Formula  Method  Interfacial energy γ [J/m^2]
RhPb2/Si(110) contact, with P segregated at the interface  ML-r2SCAN  0.1
MnNi3/SiGe(110) contact  ML-r2SCAN  0.8
VPt3/InAlP2(110) contact  ML-r2SCAN  0.2
Pd5In3/Si(111) contact, with Sc segregated at the interface  ML-r2SCAN  -0.1
LaPd5/AlGaAs2(001) contact  ML-r2SCAN  -0.1
YGa2 on Si(111)  ML-r2SCAN  0.5
NbPd3 on Ga2AsP(110)  ML-r2SCAN  0.6
PdZn on Ga2AsSb(110)  ML-r2SCAN  0.7
Lu on 3C-SiC(001)  ML-r2SCAN  0.7
YGe on CdS(10-10)  ML-r2SCAN  -1.5
Pt3Sn on GaP(110)  ML-r2SCAN  0.2
ScIn3/GaAs(100) contact  ML-r2SCAN  0.2
V2AlC/GaN(10-10) contact  ML-r2SCAN  0.8
Mg2Er/Si(100) contact, with Ti segregated at the interface  ML-r2SCAN  -0.2
Ru2Si/CdS(000-1) contact  ML-r2SCAN  1.1
Mo/AlGaN2(000-1) contact  ML-r2SCAN  1.4
Cd/AlAs(110) contact  ML-r2SCAN  0.7
YGe/GaP(100) contact  ML-r2SCAN  -0.4
RhSn2/BP(001) contact  ML-r2SCAN  1.1
TaCr2/GaAs(110) contact  ML-r2SCAN  1.1
CoSi/BAs(001) contact  ML-r2SCAN  1.8
Sc3CoC4/SiGe(110) contact  ML-r2SCAN  0.3
Cr3Si on ZnO(10-10)  ML-r2SCAN  1.9
FeGe on β-Ga2O3(100)  ML-r2SCAN  2.0
Zr5Si3/GaP(110) contact  ML-r2SCAN  0.2
Co2Si on GaN(10-10)  ML-r2SCAN  2.2
TaAl3/Si(111) contact  ML-r2SCAN  1.3
TiGa3/AlGaAs2(001) contact  ML-r2SCAN  1.0
Er5Si3/GaP(100) contact  ML-r2SCAN  -0.8
Mg2La/c-BN(110) contact  ML-r2SCAN  2.7
Ru/4H-SiC(0001) contact  ML-r2SCAN  1.3
NbCrN/β-Ga2O3(010) contact  ML-r2SCAN  -0.4